Task: estimate the ML-r2SCAN+rVV10 result for amorphous gallium indium oxide (Ga<sub>0.63</sub>In<sub>0.37</sub>O<sub>1.5</sub>) (remark: a learned potential made the glass).
Answer: mass density (ρ) 5.9 g/cm³

Q: What does ML-r2SCAN+rVV10 give for amorphous silicon phosphorus oxynitride (Si<sub>0.9</sub>P<sub>0.1</sub>O<sub>0.983</sub>N<sub>0.712</sub>) (remark: a learned potential made the glass)?
A: The mass density (ρ) is 2.7 g/cm³.

Q: What does ML-r2SCAN+rVV10 give for amorphous Al63Hf22Ta15 oxide (remark: a learned potential made the glass)?
A: The mass density (ρ) is 5.8 g/cm³.

Task: estimate the ML-r2SCAN+rVV10 result for amorphous Ta<sub>0.59</sub>Ba<sub>0.29</sub>Zr<sub>0.12</sub>O<sub>x</sub> (remark: a learned potential made the glass).
Answer: mass density (ρ) 6.8 g/cm³

Task: estimate the ML-r2SCAN+rVV10 result for amorphous As36Si10Se54 (remark: a learned potential made the glass).
Answer: mass density (ρ) 4.1 g/cm³

Task: estimate the ML-r2SCAN+rVV10 result for amorphous Bi<sub>0.66</sub>Si<sub>0.34</sub>O<sub>x</sub> (remark: a learned potential made the glass).
Answer: mass density (ρ) 6.9 g/cm³

Q: What does ML-r2SCAN+rVV10 give for amorphous Nb59Co41 oxide (remark: a learned potential made the glass)?
A: The mass density (ρ) is 4.7 g/cm³.

Q: What does ML-r2SCAN+rVV10 give for amorphous Si60Ca36Zr4 oxynitride with 35% N (remark: a learned potential made the glass)?
A: The mass density (ρ) is 3.0 g/cm³.

Q: What does ML-r2SCAN+rVV10 give for amorphous Al<sub>0.66</sub>Ta<sub>0.28</sub>Ba<sub>0.06</sub>O<sub>x</sub> (remark: a learned potential made the glass)?
A: The mass density (ρ) is 5.1 g/cm³.

Task: estimate the ML-r2SCAN+rVV10 result for amorphous hafnium aluminum silicon oxynitride (Hf<sub>0.59</sub>Al<sub>0.33</sub>Si<sub>0.08</sub>O<sub>1.598</sub>N<sub>0.158</sub>) (remark: a learned potential made the glass).
Answer: mass density (ρ) 7.3 g/cm³

Q: What does ML-r2SCAN meta-GGA give for amorphous Co<sub>0.75</sub>Zr<sub>0.22</sub>B<sub>0.03</sub> (remark: a learned potential made the glass)?
A: The mass density (ρ) is 8.2 g/cm³.

Q: What does ML-r2SCAN+rVV10 give for amorphous Se<sub>0.41</sub>As<sub>0.34</sub>Sb<sub>0.25</sub> (remark: a learned potential made the glass)?
A: The mass density (ρ) is 5.0 g/cm³.

Task: estimate the ML-r2SCAN+rVV10 result for amorphous S29Ge23Se48 (remark: a learned potential made the glass).
Answer: mass density (ρ) 3.5 g/cm³

Q: What does ML-r2SCAN+rVV10 give for amorphous strontium lanthanum titanium zirconium oxynitride (Sr<sub>0.4</sub>La<sub>0.35</sub>Ti<sub>0.16</sub>Zr<sub>0.09</sub>O<sub>0.654</sub>N<sub>0.514</sub>) (remark: a learned potential made the glass)?
A: The mass density (ρ) is 5.1 g/cm³.

Task: estimate the ML-r2SCAN+rVV10 result for amorphous Ba7Se93 (remark: a learned potential made the glass).
Answer: mass density (ρ) 4.4 g/cm³

Task: estimate the ML-r2SCAN meta-GGA result for amorphous Sc<sub>0.42</sub>Co<sub>0.24</sub>Si<sub>0.24</sub>B<sub>0.1</sub> (remark: a learned potential made the glass).
Answer: mass density (ρ) 4.3 g/cm³

Q: What does ML-r2SCAN+rVV10 give for amorphous gallium aluminum oxynitride (Ga<sub>0.82</sub>Al<sub>0.18</sub>O<sub>0.766</sub>N<sub>0.49</sub>) (remark: a learned potential made the glass)?
A: The mass density (ρ) is 4.9 g/cm³.

Task: estimate the ML-r2SCAN+rVV10 result for amorphous Sn77Zn11Y8Ga4 oxide (remark: a learned potential made the glass).
Answer: mass density (ρ) 6.4 g/cm³

Q: What does ML-r2SCAN+rVV10 give for amorphous Ga<sub>0.49</sub>Si<sub>0.37</sub>B<sub>0.14</sub>O<sub>x</sub> (remark: a learned potential made the glass)?
A: The mass density (ρ) is 3.4 g/cm³.

Task: estimate the ML-r2SCAN meta-GGA result for amorphous Mo43Si25Al32 (remark: a learned potential made the glass).
Answer: mass density (ρ) 6.4 g/cm³

Task: estimate the ML-r2SCAN meta-GGA result for amorphous Fe<sub>0.61</sub>N<sub>0.28</sub>B<sub>0.11</sub> (remark: a learned potential made the glass).
Answer: mass density (ρ) 6.6 g/cm³

Task: estimate the ML-r2SCAN+rVV10 result for amorphous Se<sub>0.46</sub>Te<sub>0.36</sub>Sb<sub>0.13</sub>As<sub>0.05</sub> (remark: a learned potential made the glass).
Answer: mass density (ρ) 5.2 g/cm³

Task: estimate the ML-r2SCAN+rVV10 result for amorphous boron oxynitride (BO<sub>0.309</sub>N<sub>0.794</sub>) (remark: a learned potential made the glass).
Answer: mass density (ρ) 2.3 g/cm³

Task: estimate the ML-r2SCAN+rVV10 result for amorphous S<sub>0.41</sub>Sb<sub>0.28</sub>Te<sub>0.24</sub>Ge<sub>0.07</sub> (remark: a learned potential made the glass).
Answer: mass density (ρ) 4.5 g/cm³

Task: estimate the ML-r2SCAN+rVV10 result for amorphous Sn<sub>0.7</sub>Ge<sub>0.21</sub>In<sub>0.09</sub>O<sub>x</sub> (remark: a learned potential made the glass).
Answer: mass density (ρ) 6.2 g/cm³

Q: What does ML-r2SCAN meta-GGA give for amorphous Fe<sub>0.73</sub>Co<sub>0.14</sub>P<sub>0.09</sub>Si<sub>0.04</sub> (remark: a learned potential made the glass)?
A: The mass density (ρ) is 7.4 g/cm³.

Task: estimate the ML-r2SCAN+rVV10 result for amorphous Ba<sub>0.67</sub>Al<sub>0.33</sub>O<sub>x</sub> (remark: a learned potential made the glass).
Answer: mass density (ρ) 5.0 g/cm³

Q: What does ML-r2SCAN+rVV10 give for amorphous Al<sub>0.48</sub>Bi<sub>0.37</sub>Ti<sub>0.15</sub>O<sub>x</sub> (remark: a learned potential made the glass)?
A: The mass density (ρ) is 5.9 g/cm³.

Task: estimate the ML-r2SCAN+rVV10 result for amorphous silicon boron oxynitride (Si<sub>0.74</sub>B<sub>0.26</sub>O<sub>0.935</sub>N<sub>0.623</sub>) (remark: a learned potential made the glass).
Answer: mass density (ρ) 2.4 g/cm³

Task: estimate the ML-r2SCAN+rVV10 result for amorphous Al<sub>0.81</sub>K<sub>0.1</sub>Mg<sub>0.09</sub>O<sub>x</sub> (remark: a learned potential made the glass).
Answer: mass density (ρ) 2.9 g/cm³

Q: What does ML-r2SCAN meta-GGA give for amorphous Ge<sub>0.7</sub>B<sub>0.14</sub>La<sub>0.08</sub>Ni<sub>0.08</sub> (remark: a learned potential made the glass)?
A: The mass density (ρ) is 5.7 g/cm³.

Task: estimate the ML-r2SCAN+rVV10 result for amorphous hafnium boron oxynitride (Hf<sub>0.75</sub>B<sub>0.25</sub>O<sub>1.12</sub>N<sub>0.503</sub>) (remark: a learned potential made the glass).
Answer: mass density (ρ) 8.4 g/cm³